At the ML-r²SCAN+rVV10 with HSE06 band edges level, cubic BaSnO3 (110) on top of cubic PbTiO3 (100) shows an Ev(BaSnO3) - Ev(PbTiO3) of -1.15 eV.
At the ML-r²SCAN+rVV10 with HSE06 band edges level, Fdd2 Au2O3(010) on C2/c SrGa4O7(100) shows an Ev(Au2O3) - Ev(SrGa4O7) of 0.45 eV.
According to ML-r²SCAN+rVV10 with HSE06 band edges, orthorhombic CsCuO (100) on top of wurtzite-derived Zn2PN3 (100) has an Ev(CsCuO) - Ev(Zn2PN3) of 0.78 eV.
According to ML-r²SCAN+rVV10 with HSE06 band edges, perovskite GdScO3 (100) on top of rhombohedral MgB9N (01-15) (remark: 4f levels left out) has an Ev(GdScO3) - Ev(MgB9N) of -2.62 eV.
According to ML-r²SCAN+rVV10 with HSE06 band edges, cubic CaS (100) on top of cubic SrN2O6 (100) has an Ev(CaS) - Ev(SrN2O6) of 4.18 eV.
According to ML-r²SCAN+rVV10 with HSE06 band edges, I-42d CdSnP2(110) on Ia-3 In2O3(110) has an Ev(CdSnP2) - Ev(In2O3) of 2.19 eV.
At the ML-r²SCAN+rVV10 with HSE06 band edges level, orthorhombic SiSe2 (100) on top of trigonal CaZn2P2 (0001) shows an Ev(SiSe2) - Ev(CaZn2P2) of -2.07 eV.
At the ML-r²SCAN+rVV10 with HSE06 band edges level, hexagonal InN (10-10) on top of cubic CaTe (100) shows an Ev(InN) - Ev(CaTe) of -0.73 eV.
At the ML-r²SCAN+rVV10 with HSE06 band edges level, cubic BeS (110) on top of cubic MgTe2 (110) shows an Ev(BeS) - Ev(MgTe2) of -1.47 eV.
At the ML-r²SCAN+rVV10 with HSE06 band edges level, cubic AlP (110) on top of sodalite-type Ca4Al6O13 (100) shows an Ev(AlP) - Ev(Ca4Al6O13) of 1.96 eV.
At the ML-r²SCAN+rVV10 with HSE06 band edges level, rhombohedral BaSnF6 (01-12) on top of tetragonal PdS (001) shows an Ev(BaSnF6) - Ev(PdS) of -5.19 eV.
According to ML-r²SCAN+rVV10 with HSE06 band edges, orthorhombic LaGaO3 (100) on top of cubic MgAl2O4 (110) has an Ev(LaGaO3) - Ev(MgAl2O4) of 0.16 eV.
At the ML-r²SCAN+rVV10 with HSE06 band edges level, tetragonal CdZnTe2 (100) [zincblende (110)] on top of tetragonal Ga2Te5 (101) shows an Ev(CdZnTe2) - Ev(Ga2Te5) of 0.18 eV.
At the ML-r²SCAN+rVV10 with HSE06 band edges level, cubic Mg2Ge (110) on top of hexagonal ZnO (11-20) shows an Ev(Mg2Ge) - Ev(ZnO) of 2.63 eV.
At the ML-r²SCAN+rVV10 with HSE06 band edges level, R-3m RbDyO2(0001) on P63mc BeO(10-10) (remark: 4f levels left out) shows an Ev(RbDyO2) - Ev(BeO) of 5.86 eV.
According to ML-r²SCAN+rVV10 with HSE06 band edges, F-43m BN(110) on Fm-3m ScN(100) has an Ev(BN) - Ev(ScN) of -2.14 eV.
According to ML-r²SCAN+rVV10 with HSE06 band edges, Pm-3m Sr3BiN(100) on F-43m InP(100) has an Ev(Sr3BiN) - Ev(InP) of 0.92 eV.
According to ML-r²SCAN+rVV10 with HSE06 band edges, P21/m ZrSe3(001) on Fd-3m Si(100), fit 3 has an Ev(ZrSe3) - Ev(Si) of -0.08 eV.
At the ML-r²SCAN+rVV10 with HSE06 band edges level, C2/c ZnSiO3(100) on I41/amd CaCrO4(100) shows an Ev(ZnSiO3) - Ev(CaCrO4) of 0.63 eV.
At the ML-r²SCAN+rVV10 with HSE06 band edges level, C2/c Ta2O5(100) on Ia-3 Sc2O3(100) shows an Ev(Ta2O5) - Ev(Sc2O3) of -0.33 eV.
According to ML-r²SCAN+rVV10 with HSE06 band edges, rhombohedral KLaO2 (10-14) on top of orthorhombic RbO (011), coincidence cell 2 has an Ev(KLaO2) - Ev(RbO) of -1.20 eV.
At the ML-r²SCAN+rVV10 with HSE06 band edges level, tetragonal HgI2 (001) on top of monoclinic InGa3N4 (010) [wurtzite (11-20)] shows an Ev(HgI2) - Ev(InGa3N4) of -0.53 eV.
At the ML-r²SCAN+rVV10 with HSE06 band edges level, tetragonal PbTiO3 (100) on top of orthorhombic FeSe2 (010) shows an Ev(PbTiO3) - Ev(FeSe2) of -0.41 eV.
At the ML-r²SCAN+rVV10 with HSE06 band edges level, rhombohedral BiI3 (0001) on top of rhombohedral Sb2Te3 (0001) shows an Ev(BiI3) - Ev(Sb2Te3) of -1.92 eV.
At the ML-r²SCAN+rVV10 with HSE06 band edges level, cubic CeO2 (111) on top of SnSe (010) [Cmcm] shows an Ev(CeO2) - Ev(SnSe) of -2.86 eV.
At the ML-r²SCAN+rVV10 with HSE06 band edges level, triclinic CaGe2O5 (010) on top of tetragonal AgAlS2 (110) shows an Ev(CaGe2O5) - Ev(AgAlS2) of -2.47 eV.
At the ML-r²SCAN+rVV10 with HSE06 band edges level, P63mc GaN(0001)A on P4/nmm AgLaOS(001), fit 2 shows an Ev(GaN) - Ev(AgLaOS) of -0.83 eV.
At the ML-r²SCAN+rVV10 with HSE06 band edges level, P63mc AlN(11-20) on I-42d CuInSe2(110), fit 2 shows an Ev(AlN) - Ev(CuInSe2) of -1.87 eV.
According to ML-r²SCAN+rVV10 with HSE06 band edges, R-3m RbLaO2(0001) on Pm-3m LaAlO3(100), fit 2 has an Ev(RbLaO2) - Ev(LaAlO3) of 3.63 eV.
According to ML-r²SCAN+rVV10 with HSE06 band edges, trigonal La2O3 (0001) on top of cubic BaS (100) has an Ev(La2O3) - Ev(BaS) of -1.03 eV.
At the ML-r²SCAN+rVV10 with HSE06 band edges level, tetragonal CdZnTe2 (100) [zincblende (110)] on top of monoclinic ScTaO4 (11-1) shows an Ev(CdZnTe2) - Ev(ScTaO4) of 3.26 eV.
According to ML-r²SCAN+rVV10 with HSE06 band edges, Fm-3m LiH(100) on P-31m CaSb2O6(10-12) has an Ev(LiH) - Ev(CaSb2O6) of 2.67 eV.